Machine-learning estimates, not calculations

* HfZrO4 in Pc, Al-on-Hf substitution and the Se_O substitutional defect on neighbouring sites, an ordered alloy: surrogate HSE06 (remark: shallow levels aren't counted) +7/+5 level, VBM-referenced 0.58 eV
* HfO2 in Pca21, Al at a Hf site next to Be on the Hf site: ML-HSE06 (remark: shallow levels aren't counted) energy of the -1/-3 transition above the valence band top 1.91 eV
* bixbyite In2O3, Ca-on-In substitution paired with P on the In sublattice at nearest-neighbour distance: ML-HSE06 (remark: shallow levels aren't counted) thermodynamic +2/+1 level above the valence band 0.33 eV